# Approximate values from a learned model for possibly hypothetical materials (not calculations)

Zn2CdGeSe2S2 (Fmm2) was studied in ML-r²SCAN, where its high-frequency dielectric constant equals 7.40.
Within ML-r2SCAN+rVV10, monoclinic Y₅SbTe₅ (C2/m) is found to have a modulus of rigidity of 33.3 GPa.
Within ML-HSE06+SOC, InAsSb (Sb fraction 0.125)/AlGaSb (Al fraction 0.75) (substrate: InP(001)) (remark: this method failed a lab check) is found to have a barrier height for electrons going from InAs₀.₈₇₅Sb₀.₁₂₅ to Al₀.₇₅Ga₀.₂₅Sb of 1.04 eV.
triclinic Cs₂K₃NaTe₃O₉ (P1) was studied in ML-r²SCAN, where its high-frequency dielectric constant equals 2.79.
Within ML-r2SCAN with HSE06 band edges, Mg_Ni in monoclinic C₆H₁₂Br₂N₄NiO₂ (P2₁/c) (at the allowed chemical potentials that minimize its formation energy) (remark: further charges may be stable) is found to have a defect formation energy at mid-gap of 0.56 eV.
Within ML-r²SCAN, the tetragonal BaSrScSbO₆(110) surface (I-4) is found to have a γ_surf of 1.31 J/m2.
orthorhombic PbSe₂ (Pnn2) (300 K) was studied in ML-r2SCAN+rVV10, where its κ_L (isotopically pure) equals 0.63 W m⁻¹ K⁻¹.
amorphous Hf50Ba43Ti7 oxide was studied in ML-r2SCAN+rVV10 (remark: a learned potential made the glass), where its E-modulus equals 71 GPa.
cubic Rb₂Zr₅Co₆Ru₈O₂₇ (Im-3) was studied in ML-r²SCAN, where its bulk modulus B equals 196 GPa.
Within ML-r2SCAN with HSE06 band edges, V₃Pd deposited on zinc sulfide (001) (remark: this method failed a lab check) is found to have a Schottky barrier height for electrons of 1.19 eV.
Within ML-r²SCAN, crystalline NbTi on amorphous hafnium oxide, interfacial oxygen 4.5 nm⁻² (remark: a learned potential made the glass) is found to have a rigid work of separation of 3.41 J/m2.
aluminum(100) on a lutetium titanate (100) substrate was studied in ML-r2SCAN+rVV10 (remark: this method failed a lab check), where its work per unit area to separate the interface into two free surfaces equals 1.14 J/m2.